Rough figures, taken from calculations and perturbed at random.

Approximate r²SCAN predicts the pair binding energy ((V(C)-V(Si))′ formed from V(C)× + V(Si)′, positive if bound) for a vacancy of C next to a vacancy of Si in 4H-SiC (P63mc) (remark: v_Si can rearrange into a lower defect) to be about 4.0 eV.
Our approximate HSE estimate of the pair binding energy (Fermi level at the conduction band minimum, positive if bound) for the C(Si)-V(Si) complex in β-silicon nitride (P6₃/m, #176) (remark: some electrons of C_Si–v_Si(-6) may be the host's own; C_Si–v_Si(-6) may not be converged; C_Si–v_Si can rearrange into a lower defect; C_Si(-4) can rearrange into a lower defect; some electrons of C_Si(-4) may be the host's own; C_Si(-4) may not be converged; v_Si(-4) may not be converged; v_Si can rearrange into a lower defect) is -1.87 eV.
Entry for the Mg(Si)-N(C) complex in 4H-silicon carbide (P6₃mc, #186): approximate r²SCAN pair binding energy ((Mg(Si)-N(C))′ formed from Mg(Si)′′ + N(C)•, positive if bound) = 1.87 eV.
As for the C(Ge)-V(Ge) complex in germanium, the pair binding energy ((C(Ge)-V(Ge))× formed from C(Ge)× + V(Ge)×, positive if bound) with approximate HSE comes out at -0.1 eV.
Approximate r²SCAN | the C(O)-Cl(O) complex in sapphire (alumina) (remark: C_O–Cl_O(-1) has rearranged away from the named sites) | pair binding energy ((C(O)-Cl(O))′ formed from C(O)′′ + Cl(O)•, positive if bound) | 2.38 eV
As for the S(As)-Zn(Ga) complex in CuAu-I ordered In₀.₅Ga₀.₅As (ordered alloy phase), the pair binding energy (Fermi level in the middle of the gap, positive if bound) with approximate HSE comes out at about 1.08 eV.
The approximate HSE prediction for the pair binding energy ((V(Al)-V(O))′′′ formed from V(Al)′′′ + V(O)×, positive if bound) of the V(Al)-V(O) complex in rhombohedral lanthanum aluminate (R3̄c, #167) is 0.23 eV.
In the approximate HSE description of the Al(Y)-Hf(Y) complex in cubic yttrium oxide (Ia3̄, #206), the pair binding energy (Fermi level at the conduction band minimum, positive if bound) is about 0.11 eV.
We report the approximate HSE pair binding energy ((V(Al)-V(As))• formed from V(Al)× + V(As)•, positive if bound) for the V(Al)-V(As) complex in aluminum arsenide (remark: v_Al can rearrange into a lower defect) as 2.28 eV.
Turning to the Ti(Si)-Hᵢ complex in beta-silicon nitride (remark: some electrons of Ti_Si–H_i(-3) may be the host's own), the approximate HSE pair binding energy (Fermi level at the conduction band minimum, positive if bound) amounts to about -0.3 eV.
